# Approximate values from a learned model for known or invented materials (not calculations)

Calculations on zircon-type NbBO₄ with ML-r2SCAN, quasi-harmonic to first order yield a mean linear thermal expansion coefficient at 300 K from r2SCAN of 3.5 ×10⁻⁶ K⁻¹.
With ML-r2SCAN, quasi-harmonic to first order, we obtain for orthorhombic LaCe₂SmPa₂O₁₂ (Imm2) a mean linear thermal expansion coefficient at 300 K from r2SCAN of 9.7 ×10⁻⁶ K⁻¹.
Calculations on cuprite Cu₂O with ML-r²SCAN yield an α_V/3 at 300 K of 2.7 ×10⁻⁶ K⁻¹.
Calculations on Co10Be11Al5 (P4/mmm) with ML-r2SCAN, quasi-harmonic to first order yield a mean linear thermal expansion coefficient at 300 K from r2SCAN of 9.1 ×10⁻⁶ K⁻¹.
Calculations on triclinic MgWO₄ (P1̄) with ML-r2SCAN, quasi-harmonic to first order yield a mean linear thermal expansion coefficient at 300 K from r2SCAN of 9.0 ×10⁻⁶ K⁻¹.
Calculations on orthorhombic ZrFeSi₂ (Cmcm) with ML-r2SCAN, quasi-harmonic to first order yield a mean linear thermal expansion coefficient at 300 K from r2SCAN of 8.2 ×10⁻⁶ K⁻¹.
Calculations on ScGeSe3 (R-3) with ML-r²SCAN yield an α_V/3 at 300 K of 11.4 ×10⁻⁶ K⁻¹.
Calculations on La4AgTe3 (P2/c) with ML-r²SCAN yield an α_V/3 at 300 K of 11.1 ×10⁻⁶ K⁻¹.
Calculations on AlSbO4 (Cmmm) with ML-r2SCAN, quasi-harmonic to first order yield a mean linear thermal expansion coefficient at 300 K from r2SCAN of 4.6 ×10⁻⁶ K⁻¹.
Calculations on tetragonal HfIr₂Cu (P4/mmm) with ML-r2SCAN, quasi-harmonic to first order yield a mean linear thermal expansion coefficient at 300 K from r2SCAN of 8.0 ×10⁻⁶ K⁻¹.
Calculations on Sb2OS2 (Pnma) with ML-r²SCAN yield an α_V/3 at 300 K of 19.0 ×10⁻⁶ K⁻¹.
Calculations on Nb4NiAs (P4/mcc) with ML-r2SCAN+rVV10, quasi-harmonic to first order yield a mean linear thermal expansion coefficient at 300 K from r2SCAN of 7.2 ×10⁻⁶ K⁻¹.
Calculations on triclinic Na₃YSc₂Se₆ (P1̄) with ML-r²SCAN yield an α_V/3 at 300 K of 17.6 ×10⁻⁶ K⁻¹.
Calculations on hexagonal Hf₂TiWAl₃ (P6mm) with ML-r2SCAN, quasi-harmonic to first order yield a mean linear thermal expansion coefficient at 300 K from r2SCAN of 7.4 ×10⁻⁶ K⁻¹.
With ML-r2SCAN, quasi-harmonic to first order, we obtain for monoclinic C₁₄H₁₄O₇Zn (P2₁) a mean linear thermal expansion coefficient at 300 K from r2SCAN of 17.1 ×10⁻⁶ K⁻¹.
With ML-r²SCAN, we obtain for triclinic MgZrSnO₄ (P1̄) an α_V/3 at 300 K of 8.5 ×10⁻⁶ K⁻¹.
With ML-r2SCAN+rVV10, quasi-harmonic to first order, we obtain for hexagonal Ge₁₀Te₆As₉Pt₇Se₇ (P6₃/mmc) a mean linear thermal expansion coefficient at 300 K from r2SCAN of 8.3 ×10⁻⁶ K⁻¹.
With ML-r2SCAN, quasi-harmonic to first order, we obtain for trigonal YMg₂P₂ (P3̄m1) a mean linear thermal expansion coefficient at 300 K from r2SCAN of 12.2 ×10⁻⁶ K⁻¹.
With ML-r²SCAN, we obtain for orthorhombic Nb₂In₃Sn₂O₈ (Pbcn) an α_V/3 at 300 K of 10.1 ×10⁻⁶ K⁻¹.
With ML-r2SCAN, quasi-harmonic to first order, we obtain for Sc3ZrB8 (P6/mmm) a mean linear thermal expansion coefficient at 300 K from r2SCAN of 6.0 ×10⁻⁶ K⁻¹.
Calculations on Ag3S (Cmcm) with ML-r²SCAN yield an α_V/3 at 300 K of 23.4 ×10⁻⁶ K⁻¹.
With ML-r²SCAN, we obtain for tetragonal BiAsO₄ (P4̄) an α_V/3 at 300 K of 11.2 ×10⁻⁶ K⁻¹.
With ML-r2SCAN, quasi-harmonic to first order, we obtain for cubic MnFe₃ (Pm3̄m) a mean linear thermal expansion coefficient at 300 K from r2SCAN of 13.3 ×10⁻⁶ K⁻¹.
Calculations on GeS2 (I-42d) with ML-r2SCAN+rVV10 yield an α_V/3 at 300 K of 10.4 ×10⁻⁶ K⁻¹.
Calculations on monoclinic PbSnAt₄ (P2/m) with ML-r²SCAN yield an α_V/3 at 300 K of 23.9 ×10⁻⁶ K⁻¹.
Calculations on rhombohedral BeO (R3m) with ML-r²SCAN yield an α_V/3 at 300 K of 4.5 ×10⁻⁶ K⁻¹.
With ML-r2SCAN, quasi-harmonic to first order, we obtain for YNiAc (F-43m) a mean linear thermal expansion coefficient at 300 K from r2SCAN of 11.4 ×10⁻⁶ K⁻¹.
Calculations on NaLiNb6O16 (P21/c) with ML-r2SCAN, quasi-harmonic to first order yield a mean linear thermal expansion coefficient at 300 K from r2SCAN of 8.9 ×10⁻⁶ K⁻¹.
With ML-r²SCAN, we obtain for monoclinic ordered Cd₀.₇₅Hg₀.₂₅SiS₃ (P2₁/c) an α_V/3 at 300 K of 10.0 ×10⁻⁶ K⁻¹.
Calculations on hexagonal Hf₃In₂B₄ (P6̄m2) with ML-r2SCAN, quasi-harmonic to first order yield a mean linear thermal expansion coefficient at 300 K from r2SCAN of 8.7 ×10⁻⁶ K⁻¹.
Calculations on trigonal LaTb₃Bi₄SbSe₂ (P3m1) with ML-r2SCAN+rVV10, quasi-harmonic to first order yield a mean linear thermal expansion coefficient at 300 K from r2SCAN of 10.9 ×10⁻⁶ K⁻¹.
Calculations on hexagonal Hf₁₀Tl₄C₃Se₃ (P6̄2m) with ML-r2SCAN, quasi-harmonic to first order yield a mean linear thermal expansion coefficient at 300 K from r2SCAN of 8.9 ×10⁻⁶ K⁻¹.